Estimated by a model fitted to DFT

cubic YPt2(111)/trigonal AlPO4(10-10)
functional: surrogate r2SCAN+rVV10
remark: this method failed a lab check: work of separation
work of separation W_sep: 2.05 J/m^2

hexagonal PtSn(10-10)/monoclinic Ni3Sn4(20-1)
functional: surrogate r2SCAN+rVV10
work of separation W_sep: 1.72 J/m^2

hexagonal Mg(0001)/orthorhombic Pd3Te2(010)
functional: surrogate r2SCAN+rVV10
work of separation W_sep: 1.89 J/m^2

hexagonal TaSi2(0001)/tetragonal InGaP2(100) [zincblende (110)]
functional: surrogate r2SCAN+rVV10
remark: this method failed a lab check: work of separation
work of separation W_sep: 1.64 J/m^2

tetragonal Nb4O5(100)/cubic CuBr(110)
functional: surrogate r2SCAN+rVV10
remark: this method failed a lab check: work of separation
work of separation W_sep: 1.75 J/m^2

monoclinic Ba2ZnO3(010)/tetragonal AgGaSe2(101)
functional: surrogate r2SCAN+rVV10
work of separation W_sep: 0.66 J/m^2

P63/mmc Ho(0001) on Pm-3m ZrIr3(111)
functional: surrogate r2SCAN+rVV10
work of separation W_sep: 4.08 J/m^2

hexagonal Os(10-11)/hexagonal Zn(0001)
functional: surrogate r2SCAN+rVV10
work of separation W_sep: 3.93 J/m^2

hexagonal Zr(0001)/cubic KZnF3(110)
functional: surrogate r2SCAN+rVV10
remark: this method failed a lab check: work of separation
work of separation W_sep: 2.29 J/m^2

cubic Pd(110)/hexagonal Be(0001)
functional: surrogate r2SCAN+rVV10
work of separation W_sep: 4.2 J/m^2

P213 RuSi(100) on F-43m BP(100)
functional: surrogate r2SCAN+rVV10
work of separation W_sep: 4.69 J/m^2

Fm-3m ZrN(100) on F-43m YPtSb(110)
functional: surrogate r2SCAN+rVV10
remark: this method failed a lab check: work of separation
work of separation W_sep: 1.77 J/m^2

hexagonal CaAgAs(10-10)/cubic PbS(111)
functional: surrogate r2SCAN+rVV10
work of separation W_sep: 1.56 J/m^2

Fm-3m Pd(110) on Immm LiC(101)
functional: surrogate r2SCAN+rVV10
remark: this method failed a lab check: work of separation
work of separation W_sep: 1.73 J/m^2

cubic HoTl(110)/cubic TaN(100)
functional: surrogate r2SCAN+rVV10
work of separation W_sep: 2.06 J/m^2

cubic CoSi2(111)/rhombohedral NaScO2(0001)
functional: surrogate r2SCAN+rVV10
remark: this method failed a lab check: work of separation
work of separation W_sep: 0.77 J/m^2